{"compound": "amorphous Zn57Al28Ti15 oxide", "method": "ML-r2SCAN", "remark": "a learned potential made the glass", "total dielectric constant (electronic + ionic)": 13}